A fitted model's guesses for possibly hypothetical materials.

compound; symmetry; method; valence-band spin splitting [meV]
C₂₀H₂₄As₄O₆; P1̄; ML-r²SCAN+SOC; 0.00